{"compound": "Sr2GeSe4(010) [Ama2]/BaO(100) [Fm-3m] interface", "method": "ML-r2SCAN+rVV10 with HSE06 band edges", "VBO (Sr2GeSe4 relative to BaO) [eV]": 0.09}
{"compound": "OCu3Pd2", "space_group": "Cmmm", "method": "ML-DFT (r2SCAN)", "shear modulus [GPa]": 36.2}
{"compound": "Sr7Ca2Ti10NiO30", "space_group": "P1", "method": "ML-DFT (r2SCAN)", "conduction-band effective mass [m0]": 1.00}
{"compound": "Mg8Cd7SnTe4S12", "space_group": "P1", "method": "ML-DFT (r2SCAN)", "electronic contribution to the dielectric constant from r2SCAN": 5.33}
{"compound": "Cr(110) deposited on Sr-terminated SrSnO3(010)", "method": "ML-r2SCAN+rVV10 with HSE06 band edges", "n-type SBH [eV]": -0.05}
{"compound": "a-Si–As–Se (17 at.% Si, 74 at.% As and 9 at.% Se)", "method": "ML-r2SCAN+rVV10", "remark": "a learned potential made the glass", "E-modulus [GPa]": 30.1}
{"compound": "a-C–N–Te (49 at.% C, 20 at.% N and 31 at.% Te, 3.011 g/cm3)", "method": "ML-r2SCAN+rVV10", "remark": "a learned potential made the glass", "E-modulus [GPa]": 158}
{"compound": "BiB4N4", "space_group": "P21/c", "system": "(100) facet", "method": "ML-DFT (r2SCAN)", "vacuum work function [eV]": 3.88}
{"compound": "K2Ba2Nb3O10", "space_group": "I4/mmm", "system": "(100) facet", "method": "ML-r2SCAN+rVV10", "vacuum work function [eV]": 1.98}
{"compound": "Nb6CP2", "space_group": "C2/m", "method": "ML-DFT (r2SCAN)", "room-temperature resistivity [micro-ohm cm]": 44.4}
{"compound": "a-ZrYOx (Zr:Y = 71:29)", "method": "ML-r2SCAN+rVV10", "remark": "a learned potential made the glass", "density [g/cm³]": 5.43}
{"compound": "GaSb/In0.25Al0.5625Ga0.1875As (substrate: AlSb(110))", "method": "ML-HSE06 + SOC", "remark": "this method failed a lab check", "VBO (GaSb relative to In0.25Al0.5625Ga0.1875As) [eV]": 0.62}
{"compound": "FeMo2S4", "space_group": "Aea2", "system": "(010) facet", "method": "ML-r2SCAN+rVV10", "surface energy [J m-2]": 0.74}
{"compound": "arsenic in aluminum at 550 K", "method": "ML-DFT (r2SCAN)", "grain boundary segregation free energy [eV]": -0.49}
{"compound": "TeSO6", "space_group": "P-1", "method": "ML-r2SCAN+U", "conduction-band effective mass [m0]": 0.77}
{"compound": "Sr3CaO4", "space_group": "Cmmm", "system": "Pd on Ca's site, in the growth that favours it most", "method": "ML-r2SCAN with HSE06 band edges", "remark": "further charges may be stable", "defect formation energy E^f for a mid-gap Fermi level [eV]": 1.31}